Neural-network predictions for materials that may not exist.

With ML-r2SCAN meta-GGA, we obtain for rhombohedral Ba₆Zn₂In₉Pt₆Au₁₅ in R-3m, No. 166 a formation energy from the elements of -0.61 eV per atom.
Calculations on Cl(O) in rhombohedral Ca₂Cd₃Se₄O in R3m, No. 160 with ML-HSE06 hybrid DFT (remark: further charges may be stable) yield an ε(+1/0) − Ev of 2.00 eV.
With ML-r2SCAN meta-GGA, we obtain for a (21-31) slab of hexagonal BaLaCu₄ in P6/mmm, No. 191 an E_vac − EF of 2.72 eV.
Calculations on monolayer InSe on VSe2 with ML-r2SCAN+rVV10 yield an unrelaxed work of separation W_sep of 0.25 J m⁻².
With ML-r2SCAN+rVV10, we obtain for monoclinic C₁₄H₁₄Cl₂N₄Be in P2₁, No. 4 an effective hole mass of 9.0 mₑ.
With ML-r2SCAN with HSE06 band edges, we obtain for AuAl₂ deposited on Si (001) (remark: this method failed a lab check) a barrier height ΦBn of 0.68 eV.
Calculations on a tetragonal PbClF (001)/orthorhombic CuSbS₂ (001) junction with ML-r2SCAN+rVV10 with HSE06 band edges yield a valence band lineup (PbClF measured from CuSbS₂) of -2.24 eV.
With ML-DD-RSH-CAM with spin-orbit coupling, we obtain for orthorhombic Mg₂Mn₄Zn₃O₁₂ in C222₁, No. 20 an estimated band-gap energy of 3.56 eV.
With ML-r2SCAN and r2SCAN+rVV10, we obtain for BaZrMnPbS6 in P21/m an electronic contribution to the dielectric constant of 9.2.
With ML-r2SCAN meta-GGA, we obtain for tetragonal ZnGaAl in P4/nmm, No. 129 a shear modulus of 20.9 GPa.
Calculations on the InP₀.₇₅As₀.₂₅/In₀.₃₇₅Al₀.₅₆₂₅Ga₀.₀₆₂₅As interface (substrate: InP(001)) with ML-HSE06 + SOC (remark: this method failed a lab check) yield a valence band lineup (InAs₀.₂₅P₀.₇₅ measured from In₀.₃₇₅Al₀.₅₆₂₅Ga₀.₀₆₂₅As) of -0.03 eV.
With ML-r2SCAN meta-GGA, we obtain for a (110) slab of orthorhombic Au₅Pb in Cmmm, No. 65 an E_vac − EF of 4.62 eV.